Learned estimates of DFT results (not simulated directly):

ordered Hf0.5Ti0.5O2 (P2/c, monoclinic), Nb substitutional on Hf (NbHf)
functional: ML-HSE06
remark: further charges may be stable
(+1/0) thermodynamic transition level above the valence band edge: 3.4 eV

amorphous La88B12
functional: ML-r²SCAN
remark: a learned potential made the glass
ΔE_form: 0.0 eV per atom

strontium cobalt fluoride SrCoF4 (Cmcm, orthorhombic), (001) surface
functional: ML-r²SCAN
surface energy γ: 0.5 J m-2

Fr8Cs3LiSc4F24 (Fm-3m, cubic)
functional: ML-r2SCAN+rVV10
shear modulus: 13 GPa